Estimated by a model fitted to DFT

Within ML-r2SCAN+rVV10, Pa-3 CuS2(100) on Fm-3m Ni(110) is found to have an ideal work of separation (W_sep) of 2.8 J m-2.

vanadium monoboride (010) on Ti3AlN(111) was studied in ML-r2SCAN+rVV10, where its ideal work of separation (W_sep) equals 4.7 J m-2.

NbRu(101) on Pd3S(001) was studied in ML-r2SCAN+rVV10, where its ideal work of separation (W_sep) equals 3.3 J m-2.

Within ML-r2SCAN+rVV10, tantalum disulfide (0001) on germanium nitride (10-10) (remark: this method failed a lab check: work of separation) is found to have an ideal work of separation (W_sep) of 0.6 J m-2.